Properties predicted by machine learning.

With ML-r2SCAN, we obtain for a (102)-oriented AuReSb2 surface in P21, no. 4 a work function Φ of 4.6 eV.